Approximate values from a learned model for possibly hypothetical materials:

ML-r2SCAN run on Mn2CoSi3 [P21] finished: plasma frequency = 1.61 eV
ML-r2SCAN run on InAs(110) covered by IrGa finished: interface energy = 0.74 J/m²